Crystal	Symmetry	System	Method	Remark	Result
Cr3Se4 (20-1)	C2/m, #12	-	ML-r2SCAN+rVV10	-	γ_surf 0.56 J/m²
LaInO3/BaTiO3 heterojunction on BiSc0.75Lu0.25O3(001)	-	-	an ML model of a dielectric-dependent hybrid + spin-orbit coupling	this method failed a lab check	conduction band lineup (BaTiO3 measured from LaInO3) -1.68 eV
amorphous Tb0.7Hf0.3ON0.43–GaN interface	-	-	ML-r2SCAN with hybrid band edges	a learned potential made the glass; this method failed a lab check; 4f levels left out	electron barrier height 1.07 eV
Hf4V5Cr5W2	P2/c, #13	-	ML-r²SCAN	-	plasma frequency ωp 2.12 eV
Ca3Ti2P6Pb3O25	Pm, #6	Pb_Ca	ML-r2SCAN with HSE06 band edges	further charges may be stable	(+/0) thermodynamic transition level above the valence band edge 0.96 eV
P-4m2 Si3Ge(110) [diamond structure (100)]/I4/mmm PtF4(001)	-	-	ML-r2SCAN+rVV10 with HSE06 band edges	-	valence band lineup (Si3Ge measured from PtF4) 1.67 eV
AgZn2ScS4 (001)	I-42m, #121	from the bulk band edges	ML-HSE	-	valence band maximum below the vacuum level 6.85 eV
Co(0001)/fluorite-type CdF2(111) interface	-	-	ML-r2SCAN+rVV10 with HSE06 band edges	-	ΦBn 0.55 eV
Pt(111)/fluorite-type PbF2(110) interface	-	-	ML-r2SCAN+rVV10 with HSE06 band edges	-	ΦBn 3.34 eV
HgIn5Se8	P-4m2, #115	-	ML-GGA-PBEsol	-	predicted energy band gap 0.00 eV
TaCu2Zn (211)	P4/mmm, #123	-	an ML model of the study of adsorption in HSE06+D4 (starting from r2SCAN's structures)	-	adsorption energy ΔE_H calculated with HSE06+D4 -1.00 eV
Y3Zr3MnAs2	P-62m, #189	-	ML-r²SCAN	-	plasma frequency ωp 1.94 eV
Pt3Sn(111) on Pt2Si(112) (ThH2 structure)	-	-	ML-r2SCAN+rVV10	this method failed a lab check	ideal work of separation 2.99 J/m²
monolayer MoS2 on Bi(01-12)	-	-	ML-r2SCAN+rVV10	-	unrelaxed work of separation W_sep 0.36 J/m²
amorphous As23Ge6Se63S8	-	-	ML-r2SCAN+rVV10	a learned potential made the glass	energy of formation ΔEf -0.04 eV/atom
Ac2ScCrTeO9	P222, #16	-	ML-r²SCAN	-	modulus of rigidity 68 GPa